Estimated by a model fitted to DFT

ML-estimated HSE06 run on wurtzite GaN (P63mc), Sc on Ga's site next to Si on N's site finished: binding energy of the complex (Sc_Ga (q = 0) + Si_N (q = +1) ⇌ (Sc_Ga–Si_N) (q = +1), > 0 is attractive) = 0.01 eV
surrogate HSE06 run on bixbyite In2O3 (Ia-3), Ca on In's site next to Zn on In's site (remark: shallow levels aren't counted) finished: ε(+/0) − E_v = 0.61 eV
ML-HSE06 run on diamond cubic elemental silicon, potassium substitutional complexed with a tellurium substitutional (remark: shallow levels aren't counted) finished: ε(0/-) − E_v = 0.99 eV
estimated HSE06 run on InGaZnO₄ (indium gallium zinc oxide) (P2/m), fluorine-for-oxygen substitution complexed with chromium at an interstitial site, modeled as an ordered alloy finished: binding energy of the complex (F_O (q = +1) + Crᵢ (q = 0) ⇌ (F_O–Crᵢ) (q = +1), > 0 is attractive) = 0.24 eV
ML-estimated HSE06 run on periclase (magnesium monoxide), carbon-for-oxygen substitution complexed with cobalt at an interstitial site (remark: shallow levels aren't counted) finished: ε(3+/2+) − E_v = 1.46 eV
surrogate HSE06 run on cubic gallium monoarsenide, oxygen-for-arsenic substitution complexed with an oxygen-for-arsenic substitution finished: binding energy of the complex (neutral pair from neutral constituents, > 0 is attractive) = 1.29 eV
estimated HSE06 run on monoclinic ZrO2 (P21/c), S on O's site next to interstitial O finished: binding energy of the complex (S_O (q = 0) + Oᵢ (q = 0) ⇌ (S_O–Oᵢ) (q = 0), > 0 is attractive) = 1.53 eV
ML-HSE06 run on ZrSiO₄ (zirconium(IV) silicate) (I4₁/amd), indium-for-zirconium substitution complexed with a zinc-for-zirconium substitution (remark: shallow levels aren't counted) finished: ε(-/2-) − E_v = 1.34 eV
ML-HSE06 run on 4H-carborundum, germanium-for-silicon substitution complexed with copper at an interstitial site (remark: shallow levels aren't counted) finished: E_c − ε(+/-) = 0.44 eV
ML-HSE06 run on cubic BAs (F-43m), As on B's site next to Lu on B's site (remark: shallow levels aren't counted) finished: ε(2+/+) − E_v = 0.84 eV
estimated HSE06 run on zinc-blende indium monophosphide (F-43m), calcium-for-indium substitution complexed with a hafnium-for-indium substitution finished: binding energy of the complex (Ca_In (q = -1) + Hf_In (q = +1) ⇌ (Ca_In–Hf_In) (q = 0), > 0 is attractive) = 0.32 eV
ML-predicted HSE06 run on CaF2 (Fm-3m), Sc on Ca's site next to interstitial Cl (remark: shallow levels aren't counted) finished: ε(2+/+) − E_v = 1.98 eV
ML-HSE06 run on 2H-moly disulfide, lanthanum-for-molybdenum substitution complexed with a silicon-for-sulfur substitution finished: binding energy of the complex (La_Mo (q = -1) + Si_S (q = 0) ⇌ (La_Mo–Si_S) (q = -1), > 0 is attractive) = 0.33 eV
estimated HSE06 run on wurtzite ZnO (P63mc), In on Zn's site next to O on Zn's site finished: binding energy of the complex (In_Zn (q = +1) + O_Zn (q = 0) ⇌ (In_Zn–O_Zn) (q = +1), > 0 is attractive) = 0.48 eV
ML-HSE06 run on ZnTe (F-43m), Cr migration by the interstitial mechanism, zinc-blende, charge +3 finished: migration barrier = 1.17 eV
estimated HSE06 run on monoclinic hafnium(IV) oxide (P2₁/c), cobalt at an interstitial site complexed with hydrogen at an interstitial site (remark: shallow levels aren't counted) finished: ε(2+/0) − E_v = 3.68 eV